rhombohedral Ga3Hf5N8 [R-3m], neutral N vacancy (V_{N}), under nitrogen-rich conditions by ML-r²SCAN → defect formation energy 2.15 eV
rhombohedral HgGa4As4Se [R3m], interstitial H atom (H_{i}) by ML-HSE (remark: further charges may be stable) → transition level above valence band (+1/0) 0.93 eV
hexagonal YGa2 (10-11) on top of cubic strontium zirconate (100) by ML-r2SCAN+rVV10 with HSE06 band edges (remark: this method failed a lab check) → electron barrier 1.21 eV
tantalum nitride (110)/single-layer lead iodide by ML-r2SCAN+rVV10 → unrelaxed work of separation 2.37 J/m²
monoclinic SrGeV2O8 [C2/c] by ML-r²SCAN → mean electron mass 4.0 m_e
tetragonal titanium trialuminide (001) on top of tetragonal cadmium germanium arsenide (110) by ML-r2SCAN+rVV10 with HSE06 band edges (remark: this method failed a lab check) → electron barrier -0.08 eV
a-Si0.42Al0.32La0.26O1.51N0.13 by ML-HSE (remark: a learned potential made the glass) → predicted gap with tail states 4.87 eV
(011) orthorhombic Er2NCl3 surface [Ibam], from the bulk band edges by ML-r²SCAN (remark: 4f levels left out) → ionization energy 6.73 eV
Hf3O4 [Imma], (112) surface by ML-r²SCAN → surface energy 1.43 J/m2
NaSb0.75Ta0.25O3/potassium tantalate heterojunction grown on SrTiO3(001) by an ML model of a dielectric-dependent hybrid + SOC (remark: this method failed a lab check) → electron barrier from the first layer into the second -0.06 eV
LaIn0.75Al0.25O3/calcium stannate heterojunction grown on Ca0.5Pb0.5Zr0.5Ge0.5O3(001) by an ML model of a dielectric-dependent hybrid + SOC (remark: this method failed a lab check) → electron barrier from the first layer into the second -1.52 eV
monoclinic Gd3In4Ga3N2O12 [C2] by ML-r²SCAN → electronic permittivity 4.75
cubic Zr2GeNi [Fm-3m] by ML-r2SCAN, quasi-harmonic to first order → mean linear thermal expansion at 300 K by r2SCAN 10.9 10⁻⁶/K
zircon-type calcium chromate (100) with a hexagonal neodymium (0001) overlayer by ML-r2SCAN+rVV10 (remark: this method failed a lab check) → work of separation 3.26 J/m²
monoclinic CoIrIn3 [P2_1/c] by ML-r2SCAN+rVV10 → predicted band gap 0.00 eV
a-Ge20Si44Se36 (at.%) by ML-r2SCAN+rVV10 (remark: a learned potential made the glass) → Young's modulus 52.1 GPa
tetragonal Na6GaN3 [I4_1/a] by ML-r²SCAN → energy of formation -0.10 eV/atom
rhombohedral RbHoS2 (0001)/perovskite neodymium scandate (100) heterointerface by ML-r2SCAN+rVV10 with HSE06 band edges (remark: 4f levels left out) → valence offset (film less substrate) 4.19 eV
tetragonal PtSe [P4_2/mmc] by ML-r²SCAN → mean linear thermal expansion at 300 K 4.8 ppm/K
orthorhombic LiPdF4 [Cmcm] by ML-r2SCAN+U → hole mass 2.34 m_e
TiNb4C4 [I4/m], (310) surface by ML-r²SCAN → work function 3.76 eV
rhombohedral tricalcium tungstate [R-3], Nb at the W position (Nb_{W}), optimal growth conditions for forming the defect by ML-r2SCAN with HSE06 band edges (remark: further charges may be stable) → formation energy with Fermi level in mid gap 0.43 eV
(110) tetragonal Ti3Al2 surface [P4_2/mnm] by ML-r²SCAN → work function 4.14 eV
KTlCaF6 [P-31c] by ML-r²SCAN → mean electron mass 1.07 m_e
tetragonal Cd2GeSiAs4 [I-4], Ge vacancy (V_{Ge}), optimal growth conditions for forming the defect by ML-r2SCAN with HSE06 band edges (remark: further charges may be stable) → formation energy with Fermi level in mid gap 1.83 eV
cubic magnesium selenide [Fm-3m] by ML-r²SCAN → electronic permittivity by r2SCAN 5.81
CoMgGaC [P-6m2] by ML-r2SCAN, quasi-harmonic to first order → mean linear thermal expansion at 300 K by r2SCAN 12.1 10⁻⁶/K
CsLaMgTe3 [Cmcm] by ML-HSE → predicted band gap 2.57 eV
amorphous Sb10Si6Se69Te15 by an ML model of a learned potential → density 4.54 g/cm³
RhZr on amorphous ZrO2 by ML-r²SCAN (remark: a learned potential made the glass; this method failed a lab check) → effective work function 3.79 eV
trigonal lanthanum monosilicide [P31m], La_{i} migration, path: the easiest by ML-r2SCAN on a learned potential's paths → migration barrier 0.52 eV
AsP6 [P3221], (10-11) surface by ML-r²SCAN → ionization energy 5.54 eV